CaZnO$_2$ in Pna2$_1$, at 300 kelvin by ML-r2SCAN -> isotopically pure lattice thermal conductivity 6.7 W/(m K)
Sr$_2$CoO$_3$Cl in P2$_1$/m, at 300 kelvin by ML-r2SCAN+U -> isotopically pure lattice thermal conductivity 3.07 W/(m K)
BiFe3O6 in P-3m1, at 300 K by ML-r2SCAN -> isotopically pure lattice thermal conductivity 3.8 W/(m K)
Ba$_6$Cd$_{11}$F$_{34}$ in P1 by ML-r2SCAN -> mean lattice thermal conductivity with one isotope of each element at 300 K by the Boltzmann equation in r2SCAN 1.09 W/(m K)
Rb$_3$Fe$_2$RuC$_9$N$_9$ in Pm, at 300 kelvin by ML-r2SCAN -> isotopically pure lattice thermal conductivity 0.94 W/(m K)
Ca$_3$NiO$_4$ in Pmn2$_1$ by ML-r2SCAN -> mean lattice thermal conductivity with one isotope of each element at 300 K by the Boltzmann equation in r2SCAN 9.9 W/(m K)
GeAu$_4$CO$_{10}$ in C2/c, at 300 kelvin by ML-r2SCAN -> isotopically pure lattice thermal conductivity 6.5 W/(m K)
NaAlH$_3$BP$_2$O$_{10}$ in C2/c by ML-r2SCAN -> mean lattice thermal conductivity with one isotope of each element at 300 K by the Boltzmann equation in r2SCAN 3.16 W/(m K)
ZnP$_4$O$_{11}$ in P2$_1$/c, at 300 kelvin by ML-r2SCAN -> isotopically pure lattice thermal conductivity 1.48 W/(m K)
Ba$_7$LaAs$_2$PO$_4$ in Pmm2 by ML-r2SCAN+rVV10 -> mean lattice thermal conductivity with one isotope of each element at 300 K by the Boltzmann equation in r2SCAN 1.30 W/(m K)
Ga$_3$AgIn$_2$S$_8$ in I-42d, temperature: 300 by ML-r2SCAN -> mean lattice thermal conductivity with one isotope of each element at 300 K by the Boltzmann equation in r2SCAN 2.13 W/(m K)
LaZnPO in R-3m, at 300 kelvin by ML-r2SCAN -> isotopically pure lattice thermal conductivity 8.9 W/(m K)